Estimated by a model fitted to DFT

MgAl2C2 (10-11) [P-3m1] with an YGe (001) [Cmcm] overlayer
functional: surrogate r2SCAN+rVV10
remark: this method failed a lab check: work of separation
interfacial work of separation: 1.23 J m⁻²

Fm-3m Cu(110) on P-3m1 Mg3Nb6O11(11-20)
functional: surrogate r2SCAN+rVV10
remark: this method failed a lab check: work of separation
interfacial work of separation: 1.53 J m⁻²

cadmium selenide (100) [F-43m] with a copper germanium telluride (010) [Imm2] overlayer
functional: surrogate r2SCAN+rVV10
remark: this method failed a lab check: work of separation
interfacial work of separation: 0.38 J m⁻²

copper(I) iodide (110) [F-43m] with a cadmium oxide (100) [Fm-3m] overlayer
functional: surrogate r2SCAN+rVV10
interfacial work of separation: 0.43 J m⁻²

magnesium silicon nitride (010) [Pna21] with an YRh2 (110) [Fd-3m] overlayer
functional: surrogate r2SCAN+rVV10
remark: this method failed a lab check: work of separation
interfacial work of separation: 2.07 J m⁻²

P4/nmm InBi(001) on Pnma PdGe(101)
functional: surrogate r2SCAN+rVV10
interfacial work of separation: 1.03 J m⁻²

interface between scandium (0001) and molybdenum monoboride (112)
functional: surrogate r2SCAN+rVV10
remark: this method has passed no lab check, and failed one on pairs that react
interfacial work of separation: 4 J m⁻²

zirconium digermanide (010) [Cmcm] with a LuRh2 (110) [Fd-3m] overlayer
functional: surrogate r2SCAN+rVV10
interfacial work of separation: 3.82 J m⁻²

P4/mmm FePd(101) on I4/mcm CuAl2(101)
functional: surrogate r2SCAN+rVV10
interfacial work of separation: 3.18 J m⁻²

niobium nitride (10-11) [P-6m2] with a ScPd3 (110) [Pm-3m] overlayer
functional: surrogate r2SCAN+rVV10
interfacial work of separation: 3.71 J m⁻²

V8N (110) [P42/mnm] with a Ti3InN (100) [Pm-3m] overlayer
functional: surrogate r2SCAN+rVV10
interfacial work of separation: 4.64 J m⁻²

Mg3Nb6O11 (0001) [P-3m1] with a silicon (110) [Fd-3m] overlayer
functional: surrogate r2SCAN+rVV10
interfacial work of separation: 1.34 J m⁻²

ErMg (111) [Pm-3m] with a HfRu (100) [Pm-3m] overlayer
functional: surrogate r2SCAN+rVV10
interfacial work of separation: 3.98 J m⁻²

Fm-3m Au(110) on Fm-3m Co(110)
functional: surrogate r2SCAN+rVV10
interfacial work of separation: 3.03 J m⁻²

digallium pentatelluride (101) [I4/m] with a silver gallium sulfide (110) [I-42d] overlayer
functional: surrogate r2SCAN+rVV10
interfacial work of separation: 0.83 J m⁻²

P-6m2 TaN(10-11) on Pnma CaZrO3(100)
functional: surrogate r2SCAN+rVV10
remark: this method failed a lab check: work of separation
interfacial work of separation: 2.68 J m⁻²

LiZn (111) [Fd-3m] with a niobium nitride (10-11) [P-6m2] overlayer
functional: surrogate r2SCAN+rVV10
interfacial work of separation: 2.53 J m⁻²

tantalum (100) [Im-3m] with a chromium aluminum carbide (0001) [P63/mmc] overlayer
functional: surrogate r2SCAN+rVV10
interfacial work of separation: 4.78 J m⁻²

molybdenum disulfide (0001) [R3m] with an iron platinum (001) [P4/mmm] overlayer
functional: surrogate r2SCAN+rVV10
remark: this method failed a lab check: work of separation
interfacial work of separation: 1.8 J m⁻²

cadmium chloride (0001) [R-3m] with a gallium oxide (0001) [R-3c] overlayer
functional: surrogate r2SCAN+rVV10
interfacial work of separation: 0.27 J m⁻²

niobium diboride (0001) [P6/mmm] with a Pd3Sn (111) [Pm-3m] overlayer
functional: surrogate r2SCAN+rVV10
interfacial work of separation: 4.22 J m⁻²

interface between Al3Sc (111) and niobium pentoxide (100)
functional: surrogate r2SCAN+rVV10
remark: this method failed a lab check: a work of adhesion's change between two substrates
interfacial work of separation: 1.51 J m⁻²

copper dialuminide (101) [I4/mcm] with a HoRh (100) [Pm-3m] overlayer
functional: surrogate r2SCAN+rVV10
interfacial work of separation: 4.14 J m⁻²

Pm-3m Fe4N(111) on P-3m1 TiS2(0001)
functional: surrogate r2SCAN+rVV10
remark: this method failed a lab check: work of separation
interfacial work of separation: 2.28 J m⁻²

NaHoS2 (10-14) [R-3m] with a ruthenium (10-10) [P63/mmc] overlayer
functional: surrogate r2SCAN+rVV10
remark: this method failed a lab check: work of separation
interfacial work of separation: 1.85 J m⁻²

lanthanum fluoride selenide (10-14) [P63/mmc] with a BaNbO3 (100) [Pm-3m] overlayer
functional: surrogate r2SCAN+rVV10
remark: this method failed a lab check: work of separation
interfacial work of separation: 1.22 J m⁻²

vanadium (110) [Im-3m] with an indium monotelluride (110) [Fm-3m] overlayer
functional: surrogate r2SCAN+rVV10
interfacial work of separation: 2.35 J m⁻²

R-3 MnTiO3(10-14) on Cmc21 K2S3(100)
functional: surrogate r2SCAN+rVV10
interfacial work of separation: 0.67 J m⁻²

BaAu2P4 (001) [Fddd] with a SrCuAs (10-10) [P63/mmc] overlayer
functional: surrogate r2SCAN+rVV10
interfacial work of separation: 1.15 J m⁻²

zirconium (0001) [P63/mmc] with a scandium monogermanide (010) [Cmcm] overlayer
functional: surrogate r2SCAN+rVV10
interfacial work of separation: 2.66 J m⁻²

germanium telluride (100) [Fm-3m] with an aluminum nitride (10-10) [P63mc] overlayer
functional: surrogate r2SCAN+rVV10
interfacial work of separation: 1.14 J m⁻²

Pm-3m PdCu3(100) on I-42m Zr3GeO8(001)
functional: surrogate r2SCAN+rVV10
remark: this method failed a lab check: work of separation
interfacial work of separation: 1.37 J m⁻²